Machine-learning estimates, not calculations

TiO2, F interstitial in charge state -1, anatase
functional: estimated r2SCAN
kinetic barrier to long-range diffusion: 0.49 eV

Al2O3 in C2/m, Cu(i) in the +2 charge state, θ-phase
functional: estimated HSE06
migration energy: 0.34 eV